Calculated results with some random noise added

At the approximate HSE06 level, In on Ga's site next to a vacancy of As in zinc-blende GaAs (remark: v_As can rearrange into a lower defect) shows a neutral complex dissociation energy of 0.5 eV.
At the approximate HSE06 level, C in place of one O atom paired with Hf at an Al site in α-Al2O3 (remark: C_O–Hf_Al(-3) has rearranged away from the named sites; the host may rearrange around C_O–Hf_Al(-3); some electrons of Hf_Al(-2) may be the host's own) shows a pair binding energy for a Fermi level at the conduction band's bottom of 0 eV.
At the approximate HSE06 level, C on O's site next to C on O's site in baddeleyite-type HfO2 (remark: a level of C_O–C_O may be missing) shows a binding energy of the pair in charge state +2 of 6.03 eV.